Surrogate-model predictions

Q: What does surrogate r2SCAN+rVV10 give for cubic Mo3Ge(110) on a cubic Nb3Al2C(100) substrate?
A: The work of separation is 4.91 J/m².

Q: What does surrogate r2SCAN+rVV10 give for Pnma NiSi(001) on P4/mmm K2PtCl4(001) (remark: this method failed a lab check: work of separation)?
A: The work of separation is 0.46 J/m².

Q: What does surrogate r2SCAN+rVV10 give for cubic Nb3Au(111) on a cubic VTc(111) substrate?
A: The work of separation is 5.82 J/m².

Q: What does surrogate r2SCAN+rVV10 give for orthorhombic FeB(110) on a cubic MgRh2O4(110) substrate (remark: this method failed a lab check: work of separation)?
A: The work of separation is 3.23 J/m².

Q: What does surrogate r2SCAN+rVV10 give for cubic Nb3Au(111) on a cubic Cs2SnCl6(111) substrate (remark: this method failed a lab check: work of separation)?
A: The work of separation is 1.76 J/m².

Task: estimate the surrogate r2SCAN+rVV10 result for Rh(111) on V-ended SrVO3(001) (cubic perovskite structure) (remark: this method has passed no lab check, and failed one on pairs that react).
Answer: work of separation 1.85 J/m²

Q: What does surrogate r2SCAN+rVV10 give for tetragonal MnIr(110) on a cubic Rh(110) substrate?
A: The work of separation is 4.94 J/m².

Q: What does surrogate r2SCAN+rVV10 give for Fd-3m LiZn(110) on I4/mmm WSi2(101)?
A: The work of separation is 2.37 J/m².